ML estimates for known or invented materials (not calculations).

Calculations on Rb2ThAs2O8 (space group I4_1/amd) with ML-HSE yield an α_el of 21 Å³ per formula unit.

Calculations on Hf7CaSrO16 (space group R3) with ML-r²SCAN yield an α_el of 39 Å³ per formula unit.

Calculations on Tm2Cs3Br9 (space group R-3c) with ML-r2SCAN and r2SCAN+rVV10 yield an α_el of 49 Å³ per formula unit.

With ML-HSE, we obtain for Sr2ScInS5 (space group Cmc21) an α_el of 30 Å³ per formula unit.

Calculations on Mn5Ti3O16 (space group Cm) with ML-HSE yield an α_el of 39 Å³ per formula unit.

With ML-HSE, we obtain for yttrium(III) selenate (Y2(SeO4)3) (space group R-3c) an α_el of 25 Å³ per formula unit.

With ML-HSE, we obtain for AuSr2O3F (space group P4/nmm) an α_el of 12 Å³ per formula unit.

Calculations on BiSr2O3F (space group P6_3mc) with ML-HSE yield an α_el of 14 Å³ per formula unit.

With ML-HSE, we obtain for AgBi4O6F (space group C2) an α_el of 29 Å³ per formula unit.

With ML-HSE, we obtain for MnMgSi2O6 (space group C2/c) an α_el of 10 Å³ per formula unit.

With ML-HSE, we obtain for Fe3BiO6 (space group Pnma) an α_el of 18 Å³ per formula unit.

Calculations on MgBi2WO6 (space group R3) with ML-HSE yield an α_el of 20 Å³ per formula unit.

With ML-HSE, we obtain for LaMgO4 (space group P-1) an α_el of 8 Å³ per formula unit.

Calculations on CaNa2O2 (space group I-42d) with ML-r²SCAN yield an α_el of 6.6 Å³ per formula unit.

Calculations on TiNaKF6 (space group Pbcm) with ML-r²SCAN yield an α_el of 8 Å³ per formula unit.

With ML-PBEsol+U, we obtain for kusachiite (bismuth cuprate) an α_el of 16 Å³ per formula unit.